# Surrogate-model predictions for known or invented materials

With ML-r2SCAN and PBEsol+U, we obtain for Ac4O4Se3 (Amm2) a below-bandgap Fresnel reflectance of 0.20.